Task: estimate the ML-r2SCAN result for amorphous Ga25Si23Zr9Se43 (remark: a learned potential made the glass).
Answer: static relative permittivity ε_r 14.4

Q: What does ML-r2SCAN+rVV10 with HSE06 band edges give for Sn on Bi's site in BiPS4 (Ibca) (in the growth that favours it most) (remark: further charges may be stable)?
A: The midgap formation energy is 0.52 eV.

Q: What does ML-HSE06 give for BaV2GeO8 (P-3, trigonal)?
A: The predicted bandgap energy is 4.86 eV.

Q: What does ML-r2SCAN give for Cd2As3I (P2_1, monoclinic) (at 300 kelvin)?
A: The lattice thermal conductivity without isotope scattering is 1.19 W/(m K).

Q: What does ML-r2SCAN+rVV10 give for amorphous Si44C36H20 at 2.448 g/cm³ (remark: a learned potential made the glass)?
A: The E-modulus is 193 GPa.

Q: What does ML-r2SCAN give for La6FeIr5 (Immm, orthorhombic)?
A: The ω_p is 3.06 eV.

Task: estimate the ML-r2SCAN+rVV10 result for Pt2TiO6 (C2/m, monoclinic).
Answer: predicted bandgap energy 1.21 eV

Q: What does ML-r2SCAN+rVV10 give for the (100) surface plane of AcAsTe (Pnma, orthorhombic)?
A: The ionization potential (IP) is 3.73 eV.

Task: estimate the ML-r2SCAN result for TlSr2MnH6 (C2/m, monoclinic).
Answer: formation energy per atom -0.37 eV/atom

Task: estimate the ML-r2SCAN result for the YCu5/O-terminated diamond(111) metal-semiconductor junction.
Answer: areal energy density of the interface -4.28 J m-2

Q: What does ML-r2SCAN with HSE06 band edges give for the ZrZn/β-Ga2O3(-201) metal-semiconductor junction (remark: this method failed a lab check)?
A: The Schottky barrier Φ_n is -0.24 eV.

Q: What does ML-r2SCAN+rVV10 give for a film of cubic TiPtSn(110) on tetragonal Hf3Te2(001) (remark: this method failed a lab check)?
A: The work of separation per unit area is 0.88 J m-2.

Q: What does ML-DD-RSH-CAM give for a fluorine vacancy defect (Vac_F) in NaTlPdF6 (P4_2nm, tetragonal) (remark: further charges may be stable)?
A: The (-/0) charge transition level above the VBM is 5.24 eV.

Task: estimate the ML-r2SCAN+D3 result for glassy Ga42Te58 (remark: a learned potential made the glass).
Answer: predicted E_g excluding tail states 1.35 eV

Q: What does ML-r2SCAN+rVV10 with HSE06 band edges give for Ni on Sn's site in BaMgSnS4 (Fdd2) (in the growth that favours it most) (remark: further charges may be stable)?
A: The midgap formation energy is 1.72 eV.

Task: estimate the ML-DD-RSH-CAM result for Br vacancy in NdCrO4Br (P-1) (remark: further charges may be stable; 4f levels left out).
Answer: (0/+) charge transition level above the VBM 1.35 eV